Estimated by a model fitted to DFT

Task: estimate the ML-estimated DFT-HSE06 result for a Be–C defect pair (Be_i–C_i) in o-hafnium oxide (No. 29).
Answer: pairing energy (energy released on pairing) for (Be_i–C_i)⁰ from Be_i²⁺ + C_i²⁻ 2.02 eV